Formula; Space group; System; Functional; Result
Hf3Ir4Ge2(10-11) surface; P-62m, no. 189; -; ML-r2SCAN; r²SCAN adsorption energy of H2O -1.14 eV
Th2Ta3Si4; P41212; (210) surface; ML-r2SCAN; Ead of C using r²SCAN 1.12 eV